Estimated by a model fitted to DFT

{"formula": "R-3m Ca2Pt3O8(0001) on R-3m B6As(0001)", "xc": "ML-predicted r2SCAN+rVV10", "work of separation [J/m²]": 2.95}
{"formula": "LiPd(10-10) on top of Zr3AlN(001)", "xc": "ML-predicted r2SCAN+rVV10", "work of separation [J/m²]": 3.38}
{"formula": "Co2AlSi2(11-20) on top of Cu15Si4(110)", "xc": "ML-predicted r2SCAN+rVV10", "work of separation [J/m²]": 3.13}
{"formula": "Cu(111) on top of Mo3Ge(100)", "xc": "ML-predicted r2SCAN+rVV10", "work of separation [J/m²]": 3.28}
{"formula": "CuInS2(101) on top of BeTe(110)", "xc": "ML-predicted r2SCAN+rVV10", "work of separation [J/m²]": 0.55}
{"formula": "Li3TaO4(001) on top of InGaO3(11-20)", "xc": "ML-predicted r2SCAN+rVV10", "work of separation [J/m²]": 1.48}
{"formula": "TiGe2(010) on top of NbAu2(11-20)", "xc": "ML-predicted r2SCAN+rVV10", "work of separation [J/m²]": 2.98}
{"formula": "WSi2(001) (molybdenum disilicide structure)–Rh(001) interface", "xc": "ML-predicted r2SCAN+rVV10", "remark": "this method has passed no lab check, and failed one on pairs that react", "work of separation [J/m²]": 5.58}
{"formula": "PdCoO2(0001) on top of Tb(10-11)", "xc": "ML-predicted r2SCAN+rVV10", "work of separation [J/m²]": 5.8}
{"formula": "LaPb3(100) on top of ScTaO4(010)", "xc": "ML-predicted r2SCAN+rVV10", "remark": "this method failed a lab check: work of separation", "work of separation [J/m²]": 1.21}
{"formula": "PdTe(0001) on top of TiSi(001)", "xc": "ML-predicted r2SCAN+rVV10", "work of separation [J/m²]": 2.73}
{"formula": "bcc W(110) on top of GaSe(0001) [P63/mmc]", "xc": "ML-predicted r2SCAN+rVV10", "remark": "this method failed a lab check: work of separation", "work of separation [J/m²]": 0.95}
{"formula": "HoTl(100) on top of ThIr5(0001)", "xc": "ML-predicted r2SCAN+rVV10", "work of separation [J/m²]": 4.86}
{"formula": "Mn2Au(001) on top of Tm(10-11)", "xc": "ML-predicted r2SCAN+rVV10", "work of separation [J/m²]": 3.02}
{"formula": "Au(111) on top of Ta3B2(110)", "xc": "ML-predicted r2SCAN+rVV10", "work of separation [J/m²]": 4.17}
{"formula": "I4/mmm Gd2BiO2(103) on C2/m CoGe(001)", "xc": "ML-predicted r2SCAN+rVV10", "work of separation [J/m²]": 1.89}
{"formula": "PdTe(10-10) on top of CuAlSe2(101)", "xc": "ML-predicted r2SCAN+rVV10", "remark": "this method failed a lab check: work of separation", "work of separation [J/m²]": 0.51}
{"formula": "Co2FeAl(110) on top of Sc2O3(110)", "xc": "ML-predicted r2SCAN+rVV10", "remark": "this method failed a lab check: work of separation", "work of separation [J/m²]": 1.09}
{"formula": "Cu3Sn(021) on top of CoPt(001)", "xc": "ML-predicted r2SCAN+rVV10", "work of separation [J/m²]": 3.49}
{"formula": "I4/mcm Ba3TiS5(001) on P213 ZrOS(100)", "xc": "ML-predicted r2SCAN+rVV10", "work of separation [J/m²]": 1.56}
{"formula": "VB2(10-11) on top of WB2(0001)", "xc": "ML-predicted r2SCAN+rVV10", "work of separation [J/m²]": 5.25}
{"formula": "P6/mmm HfB2(10-11) on Fm-3m LaP(100)", "xc": "ML-predicted r2SCAN+rVV10", "remark": "this method failed a lab check: work of separation", "work of separation [J/m²]": 1.87}
{"formula": "V3Sn(111) on top of β-W(111)", "xc": "ML-predicted r2SCAN+rVV10", "work of separation [J/m²]": 6.27}
{"formula": "Ti5Si3(10-10) on top of Ca2Ta2O7(110)", "xc": "ML-predicted r2SCAN+rVV10", "remark": "this method failed a lab check: work of separation", "work of separation [J/m²]": 1.75}